Estimated by a model fitted to DFT

## Fm-3m LaTe(100) on P-3m1 Sc2C(01-11)
ML-r²SCAN+rVV10 results
work of separation: 1.09 J/m²

## P63/mmc Os(10-10) on P6/mmm LaCu2(0001)
ML-r²SCAN+rVV10 results
work of separation: 3.94 J/m²

## Fm-3m SnF3(100) on Immm RbO(001)
ML-r²SCAN+rVV10 results
work of separation: 0.27 J/m²

## film of Pd3B(110) on InSb(100)
ML-r²SCAN+rVV10 results
remark: this method failed a lab check: work of separation
work of separation: 2.04 J/m²

## film of tetragonal PbTiO3(100) on Co3O4(100)
ML-r²SCAN+rVV10 results
work of separation: 2.45 J/m²

## film of Mg(0001) on ScNbO4(010)
ML-r²SCAN+rVV10 results
remark: this method failed a lab check: work of separation
work of separation: 0.74 J/m²

## film of YAg(110) on Mo3B2(110)
ML-r²SCAN+rVV10 results
work of separation: 3.87 J/m²

## P6222 NbGe2(10-11) on R-3c Ga2O3(01-12)
ML-r²SCAN+rVV10 results
remark: this method failed a lab check: work of separation
work of separation: 1.47 J/m²

## film of Ni2In3(01-11) on DyH2(110)
ML-r²SCAN+rVV10 results
work of separation: 1.52 J/m²

## film of Mo2GaC(10-10) on GdAlO3(001)
ML-r²SCAN+rVV10 results
remark: this method failed a lab check: work of separation
work of separation: 1.12 J/m²

## film of TaNi3(100) on Bi4Te3(10-14)
ML-r²SCAN+rVV10 results
remark: this method failed a lab check: work of separation
work of separation: 2.39 J/m²

## film of Pd4Se(001) on ZrN(100)
ML-r²SCAN+rVV10 results
work of separation: 2.89 J/m²